These calculated values have been blurred a little, so none is exact

diamond cubic Si in Fd-3m, N on Si's site next to Pt on Si's site | approximate HSE | binding energy of the complex for N$_\text{Si}$[+1] + Pt$_\text{Si}$[0] ⇌ (N$_\text{Si}$-Pt$_\text{Si}$)[+1] (energy released on pairing): 1.52 eV
HfZrO4 in Pc, N on O's site next to N on O's site, an ordered alloy | approximate HSE | binding energy of the complex for N$_\text{O}$[+1] + N$_\text{O}$[+1] ⇌ (N$_\text{O}$-N$_\text{O}$)[+2] (energy released on pairing): 2.82 eV
BN in P63/mmc, Ni migration by the interstitial mechanism, hexagonal, charge 0 | approximate r²SCAN | migration barrier in the (0 0 1) plane: 0.15 eV
monoclinic HfO$_{2}$ in P2$_{1}$/c, fluorine incorporated on the oxygen sublattice paired with tin incorporated on the hafnium sublattice (F$_\text{O}$–Sn$_\text{Hf}$) | approximate HSE | binding energy of the complex for F$_\text{O}$[+1] + Sn$_\text{Hf}$[-2] ⇌ (F$_\text{O}$-Sn$_\text{Hf}$)[-1] (energy released on pairing): 1.03 eV